Machine-learning estimates, not calculations

C2/m TaSb2(10-1) on Pm-3m LaZn(100) by estimated r2SCAN+rVV10 → work of separation (WoS) 2.36 J/m^2
hexagonal MoC(10-10) on rhombohedral SnSb2Te4(0001) by estimated r2SCAN+rVV10 (remark: this method failed a lab check: work of separation) → work of separation (WoS) 0.59 J/m^2
hexagonal Hf(10-10) on trigonal SnSe2(0001) by estimated r2SCAN+rVV10 (remark: this method failed a lab check: work of separation) → work of separation (WoS) 3.57 J/m^2
tetragonal TiSb2(110) on rhombohedral AlF3(10-11) by estimated r2SCAN+rVV10 (remark: this method failed a lab check: work of separation) → work of separation (WoS) 0.77 J/m^2